crystal & theory & shortest interatomic distance across the interface [Å] \\
\hline
hexagonal AlN (0001)B on cubic CeO$_2$ (111) & ML-r2SCAN+rVV10 & 1.8 \\
orthorhombic RuB$_2$ (001) on cubic Cu$_3$TaSe$_4$ (110) & ML-r2SCAN+rVV10 & 2.1 \\
trigonal Sb$_2$Te (0001) on perovskite GdGaO$_3$ (001), lattice match 3 & ML-r2SCAN+rVV10 & 2.9 \\
tetragonal Cu2ZnGeS4 (110)/cubic SnF3 (110) interface & ML-r2SCAN+rVV10 & 2.0 \\
Pm-3n V3Ge(100) on Pbcn W2C(101) & ML-r2SCAN+rVV10 & 2.0 \\
rhombohedral MgCO$_3$ (10$\bar{1}$4) on cubic ZrIr$_3$ (111) & ML-r2SCAN+rVV10 & 2.2 \\
hexagonal Tm (0001) on tetragonal MgF$_2$ (110) & ML-r2SCAN+rVV10 & 2.2 \\
orthorhombic LaInO$_3$ (100) on rhombohedral InSe (0001) & ML-r2SCAN+rVV10 & 3.0 \\
tetragonal Zr$_5$Te$_4$ (110) on tetragonal Hf$_3$Te$_2$ (001) & ML-r2SCAN+rVV10 & 3.1 \\
Fm-3m NaBr(100) on Fm-3m SrTe(100) & ML-r2SCAN+rVV10 & 3.2 \\
cubic TiN (100) on cubic InP (110) & ML-r2SCAN+rVV10 & 2.7 \\
I41/amd YSi2(103) on P42/mnm MnF2(100) & ML-r2SCAN+rVV10 & 2.1 \\
I41/amd Sn(110) on P63/mmc AuSn(10-11) & ML-r2SCAN+rVV10 & 2.7 \\
fcc Pt (111) on hexagonal Pd$_2$Si (11$\bar{2}$1), lattice match 4 & ML-r2SCAN+rVV10 & 2.3 \\
C15 PrMg$_2$ (111) on cubic Si (110) & ML-r2SCAN+rVV10 & 2.7 \\
tetragonal Hf$_5$Te$_4$ (110) on AlB2-type YSi$_2$ (10$\bar{1}$0) & ML-r2SCAN+rVV10 & 2.7 \\